Surrogate-model predictions for real and hypothetical materials (not first-principles results)

We ran ML-r2SCAN+U on Ag2MgCrF7 in Imma and found that its me* is 0.6 m_e. We ran ML-r2SCAN+rVV10 on Ba6Zr4SeS14 in P63/mmc and found that its me* is 0.7 m_e. When MgIn2SiO6 in P21/c is calculated with ML-r2SCAN meta-GGA, the me* is 0.3 m_e. When Ba2Ca3Ga4Sb4As2 in P1 is calculated with ML-r2SCAN+rVV10, the me* is 0.3 m_e.